Machine-learning estimates for real and hypothetical materials (not first-principles results).

When SrO-ZrO2-Y2O3 glass (molar ratio 67:29.9:3.1) is calculated with ML-r2SCAN+rVV10 (remark: a learned potential made the glass), the Young's modulus (Y) is 69 GPa. We ran ML-DD-RSH-CAM on the point defect V_Se in Ag2MgSiSe3S (Cm) (remark: further charges may be stable) and found that its (-1/0) defect level above the top of the valence band is 1.90 eV. When LaCu2Ga2 (I4/mmm) is calculated with ML-DFT-r2SCAN, the compression modulus is 91 GPa. When the (11-20) face of Sr3NiS4 (R-3c) (from the bulk band edges) is calculated with ML-r2SCAN+U, the IP is 3.72 eV. When the (111) face of Ac2CdTl (Fm-3m) is calculated with ML-RPBE, the ΔE_H (RPBE) is -0.44 eV. When Al2O3 covered by Nb3Cr is calculated with ML-DFT-r2SCAN (remark: a learned potential made the glass; this method failed a lab check), the effective work function is 3.84 eV. We ran ML-r2SCAN+rVV10 on P42/mnm RuO2(110) on Pbcn BiVO4(010) (remark: this method failed a lab check) and found that its separation work is 0.97 J/m². We ran ML-DFT-r2SCAN on Cs4Rb4Cd2Sb2TeAs (P-1) and found that its estimated energy band gap is 0.63 eV. When Mg4TeSe3 (R-3m) is calculated with ML-DFT-HSE06, the ion-clamped dielectric constant is 6.29. We ran ML-r2SCAN+rVV10 on the (101) face of KHf10Ge4Sb4Pd (P4/mmm) and found that its surface energy σ is 1.31 J/m². We ran ML-DFT-r2SCAN on the (101) face of GdSbO3 (Pnma) and found that its IP is 5.05 eV. We ran ML-DFT-r2SCAN on the InGaAs2(001)–Sc2Sb interface and found that its interface energy is -0.84 J/m². We ran ML-DFT-r2SCAN on Al2O3-B2O3 glass (38 mol% B2O3, balance Al2O3) (remark: a learned potential made the glass) and found that its ε(0) is 6.57. When Cs2Y2US6 (C2/m) is calculated with ML-DFT-HSE06, the estimated energy band gap is 2.75 eV. When V2Se2O9 (Fdd2) is calculated with ML-DFT-r2SCAN, the ε(0) is 14.2. When the (011) face of titanium disilicide (TiSi2) (Immm) is calculated with an ML model of the study of adsorption in HSE06+D4 (starting from r2SCAN's structures), the ΔE_ads of H (HSE06-D4) is -0.48 eV. When Na2SrBe2F8 (R-3m) is calculated with ML-DFT-r2SCAN, the effective mass (holes) is 8.2 mₑ. When the β-(Al0.75In0.25)2O3/β-Al1.25In0.25Ga0.5O3 heterojunction, (−201) orientation, at the in-plane lattice constant of β-Al0.25Ga1.75O3 is calculated with an ML model of a dielectric-dependent hybrid with spin–orbit coupling (remark: this method failed a lab check), the conduction-band edge of β-Al1.25In0.25Ga0.5O3 above that of β-Al1.5In0.5O3 is -0.22 eV. When amorphous Ta50Al25Zr25 oxide is calculated with ML-r2SCAN+rVV10 (remark: a learned potential made the glass), the Young's modulus (Y) is 111 GPa. We ran ML-DFT-r2SCAN on ZrO2 covered by TaPd (remark: a learned potential made the glass; this method failed a lab check) and found that its effective work function is 4.10 eV. When the (010) face of Gd6OsI10 (P-1) (from the bulk band edges) is calculated with ML-r2SCAN+rVV10, the IP is 3.97 eV. When Cu2MgSiSe4 (I-4) is calculated with ML-r2SCAN+rVV10, the formation energy is -0.62 eV per atom. We ran ML-DFT-r2SCAN on TcNiSi2 (P4/mmm) and found that its modulus of elasticity in shear is 95 GPa. When (Al,Sc)O_x-inserted amorphous SiO2/HfO2 (inserted cations: 75% Al, 25% Sc) is calculated with ML-DFT-r2SCAN (remark: a learned potential made the glass; this method failed a lab check; the HfO2 is largely crystalline), the ΔV_T is 0.070 V.